Surrogate-model predictions

[ML-estimated r²SCAN+rVV10] Nd(0001)/hexagonal GaN(101̄0) junction (remark: this method failed a lab check: work of separation): work of interfacial separation = 2.6 J m⁻²
[ML-estimated r²SCAN+rVV10] V₂C(110)/RbH(110) junction (remark: this method failed a lab check: work of separation): work of interfacial separation = 1.23 J m⁻²
[ML-estimated r²SCAN+rVV10] Fm-3m InTe(111) on Fm-3m Ca(111): work of interfacial separation = 2 J m⁻²
[ML-estimated r²SCAN+rVV10] HgCdTe₂(001) [zincblende (100)]/InGaO₃(101̄2) junction: work of interfacial separation = 0.46 J m⁻²